Predictions of a model fitted to DFT for real and hypothetical materials

[ML-HSE] Li3TaTe4 (space group P1), Ta on the Li site (remark: further charges may be stable): transition level above valence band (+1/0) = 1.13 eV
[ML-r²SCAN+U] YMnInO5 (space group Pnma): mean electron mass = 1.50 m_e
[ML-r²SCAN+rVV10] BaPdScTe3 (space group P21/m): energy of formation = -1.35 eV/atom
[ML-r²SCAN+rVV10] Na3CeSn2Se6 (space group C2/m): shear modulus = 21.9 GPa
[ML-RPBE] Hf5Ti5Si6 (space group Amm2), (001) surface: adsorption energy of C by RPBE = 0.96 eV
[ML-r²SCAN] Tl2SiTeO6 (space group R3): electronic permittivity by r2SCAN = 4.11
[ML-r²SCAN] Sr2Al5SnRu2Pt6 (space group P312): bulk modulus = 115 GPa
[ML-r²SCAN, quasi-harmonic to first order] Ti5V5B6 (space group Pm): mean linear thermal expansion at 300 K by r2SCAN = 6.1 10⁻⁶/K